According to ML-HSE06 with spin–orbit coupling, an In<sub>0.625</sub>Al<sub>0.375</sub>As/In<sub>0.5</sub>Ga<sub>0.5</sub>As heterostructure grown on GaAs<sub>0.25</sub>Sb<sub>0.75</sub>(001) (remark: this method failed a lab check) has a VBO (In<sub>0.625</sub>Al<sub>0.375</sub>As − In<sub>0.5</sub>Ga<sub>0.5</sub>As) of -0.2 eV.
According to ML-HSE06 with spin–orbit coupling, an InAs<sub>0.5625</sub>P<sub>0.4375</sub>/In<sub>0.8125</sub>Al<sub>0.1875</sub>P heterostructure grown on InP(110) (remark: this method failed a lab check) has a VBO (InAs<sub>0.5625</sub>P<sub>0.4375</sub> − In<sub>0.8125</sub>Al<sub>0.1875</sub>P) of 0.4 eV.
According to ML-HSE06 with spin–orbit coupling, an InP/In<sub>0.75</sub>Ga<sub>0.25</sub>As<sub>0.875</sub>P<sub>0.125</sub> heterostructure grown on In<sub>0.5</sub>Al<sub>0.5</sub>As<sub>0.3125</sub>P<sub>0.6875</sub>(110) (remark: this method failed a lab check) has a VBO (InP − In<sub>0.75</sub>Ga<sub>0.25</sub>As<sub>0.875</sub>P<sub>0.125</sub>) of -0.5 eV.
At the ML-HSE06 with spin–orbit coupling level, a Zn<sub>0.375</sub>Cd<sub>0.625</sub>Se/In<sub>0.0625</sub>Al<sub>0.9375</sub>As heterostructure grown on GaAs<sub>0.55</sub>P<sub>0.45</sub>(110) (remark: this method failed a lab check) shows a VBO (Zn<sub>0.375</sub>Cd<sub>0.625</sub>Se − In<sub>0.0625</sub>Al<sub>0.9375</sub>As) of -0.3 eV.
At the ML-HSE06 with spin–orbit coupling level, In0.6875Al0.125Ga0.1875P/CdSe on GaAs(110) (remark: this method failed a lab check) shows a VBO (In<sub>0.6875</sub>Al<sub>0.125</sub>Ga<sub>0.1875</sub>P − CdSe) of 0.1 eV.
According to ML-HSE06 with spin–orbit coupling, an AlP/In<sub>0.3125</sub>Ga<sub>0.6875</sub>P heterostructure grown on Ge(110) (remark: this method failed a lab check) has a VBO (AlP − In<sub>0.3125</sub>Ga<sub>0.6875</sub>P) of -0.5 eV.
According to ML-HSE06 with spin–orbit coupling, Ca/ZnS on InP(001) (remark: this method failed a lab check) has a VBO (Ca − ZnS) of 0.1 eV.
According to ML-HSE06 with spin–orbit coupling, an In<sub>0.4375</sub>Ga<sub>0.5625</sub>As/In<sub>0.4375</sub>Al<sub>0.5625</sub>As<sub>0.375</sub>P<sub>0.625</sub> heterostructure grown on In<sub>0.625</sub>Ga<sub>0.375</sub>As<sub>0.4375</sub>P<sub>0.5625</sub>(110) (remark: this method failed a lab check) has a VBO (In<sub>0.4375</sub>Ga<sub>0.5625</sub>As − In<sub>0.4375</sub>Al<sub>0.5625</sub>As<sub>0.375</sub>P<sub>0.625</sub>) of 0.5 eV.